{"formula": "Na3NbS4", "sg": "Fdd2", "case": "(001) surface", "xc": "ML-r2SCAN", "IP [eV]": 5.71}
{"formula": "Ba₂GaNbO₆", "sg": "I4/m, No. 87", "case": "(100)-oriented surface", "xc": "ML-r2SCAN", "IP [eV]": 5.90}
{"formula": "Cd₃₀SnSe₁₆S₁₆", "sg": "Cm, No. 8", "case": "(010)-oriented surface", "xc": "ML-r²SCAN+rVV10", "IP [eV]": 6.04}
{"formula": "P2Se5", "sg": "P-1", "case": "(001) surface", "xc": "ML-r2SCAN", "IP [eV]": 5.97}
{"formula": "SrCaGa₄Si₂As₈", "sg": "I-42m, No. 121", "case": "(101)-oriented surface", "xc": "ML-r²SCAN+rVV10", "IP [eV]": 4.41}
{"formula": "Sc₄Ge₂Te₉RuS", "sg": "P1, No. 1", "case": "(10-1)-oriented surface", "xc": "ML-r²SCAN+rVV10", "IP [eV]": 4.97}
{"formula": "scandium digermanate (Sc₂Ge₂O₇)", "sg": "Pnma, No. 62", "case": "(100)-oriented surface", "xc": "ML-r2SCAN", "IP [eV]": 7.75}
{"formula": "CuAlSi₂N₄", "sg": "I-4, No. 82", "case": "(110)-oriented surface", "xc": "ML-r²SCAN+rVV10", "IP [eV]": 5.06}
{"formula": "Tl₂InGaTe₄", "sg": "Cmmm, No. 65", "case": "(111)-oriented surface", "xc": "ML-r2SCAN", "IP [eV]": 4.92}
{"formula": "sodium iodide (NaI)", "sg": "P1, No. 1", "case": "(1-21)-oriented surface", "xc": "ML-r2SCAN", "IP [eV]": 6.25}
{"formula": "Li₂BiSbO₆", "sg": "P2/c, No. 13", "case": "(11-1)-oriented surface", "xc": "ML-r2SCAN", "IP [eV]": 6.76}
{"formula": "BaPbSnSeO6", "sg": "C2/c", "case": "(101) surface", "xc": "ML-r2SCAN", "IP [eV]": 5.42}
{"formula": "Sr₃AlWN₅", "sg": "C2/c, No. 15", "case": "(11-1)-oriented surface", "xc": "ML-r²SCAN+rVV10", "IP [eV]": 2.98}
{"formula": "YSb₃Te₂Se₁₀", "sg": "Pmmn, No. 59", "case": "(101)-oriented surface", "xc": "ML-r²SCAN+rVV10", "IP [eV]": 5.33}
{"formula": "Sr₃NaAsO₆", "sg": "R-3c, No. 167", "case": "(11-20)-oriented surface", "xc": "ML-r2SCAN", "IP [eV]": 3.60}
{"formula": "strontium titanium trioxide (SrTiO₃)", "sg": "Pm-3m, No. 221", "case": "(100)-oriented surface", "xc": "ML-r²SCAN+rVV10", "IP [eV]": 5.21}
{"formula": "BaSr₂Tl₆Se₆S₄O₂", "sg": "P-1, No. 2", "case": "(112)-oriented surface", "xc": "ML-r2SCAN", "IP [eV]": 5.02}
{"formula": "Si₄TeN₄H₂", "sg": "Cmc2₁, No. 36", "case": "(110)-oriented surface", "xc": "ML-r²SCAN+D4", "IP [eV]": 5.81}
{"formula": "Bi2S3", "sg": "R-3m", "case": "(0001) surface", "xc": "ML-r2SCAN", "IP [eV]": 6.57}
{"formula": "Sr₂F₅", "sg": "R-3m, No. 166", "case": "(01-18)-oriented surface", "xc": "ML-r²SCAN+rVV10", "IP [eV]": 8.32}
{"formula": "barium manganese tetrafluoride (BaMnF₄)", "sg": "Cmcm, No. 63", "case": "(010)-oriented surface", "xc": "ML-r²SCAN+U", "IP [eV]": 5.68}
{"formula": "Mg₂SnGeAs₄", "sg": "I-4, No. 82", "case": "(110)-oriented surface", "xc": "ML-r2SCAN", "IP [eV]": 5.40}
{"formula": "UH₄C₈O₆", "sg": "P-1, No. 2", "case": "(001)-oriented surface", "xc": "ML-r²SCAN+rVV10", "IP [eV]": 6.73}
{"formula": "K₃YTa₂O₈", "sg": "P-3m1, No. 164", "case": "(0001)-oriented surface", "xc": "ML-r2SCAN", "IP [eV]": 6.35}